## Mg<sub>3</sub>Al<sub>2</sub>Cd<sub>12</sub>Te<sub>3</sub>Se<sub>15</sub> (Pbca)
ML-r2SCAN results
estimated band gap volume deformation potential: -2.66 eV

## Gd2TeF4 (R-3m)
ML-r2SCAN results
estimated band gap volume deformation potential: -3.86 eV

## PbTiWO<sub>6</sub> (C2)
ML-r2SCAN+U results
estimated band gap volume deformation potential: 5.34 eV

## Ti<sub>2</sub>Al<sub>6</sub>NiRh<sub>2</sub>O<sub>17</sub> (P-3)
ML-r2SCAN results
estimated band gap volume deformation potential: -1.59 eV

## CuPSe<sub>2</sub> (Pm)
ML-r2SCAN+rVV10 results
estimated band gap volume deformation potential: 0.86 eV

## SrH<sub>6</sub>S<sub>4</sub>O<sub>16</sub> (Cm)
ML-r2SCAN+rVV10 results
estimated band gap volume deformation potential: -2.19 eV

## Ba<sub>24</sub>Sb<sub>20</sub>S<sub>16</sub>O<sub>5</sub>F<sub>10</sub> (Cc)
ML-r2SCAN+rVV10 results
estimated band gap volume deformation potential: 0.90 eV

## CsInHfBr<sub>6</sub> (F-43m)
ML-r2SCAN+rVV10 results
estimated band gap volume deformation potential: 3.00 eV